Estimates for ideal, clean interfaces

{"compound": "cubic Ir(100) grown on hexagonal NbSe₂(0001)", "method": "ML-estimated r2SCAN+rVV10", "ideal work of separation (W_sep) [J m⁻²]": 2.04}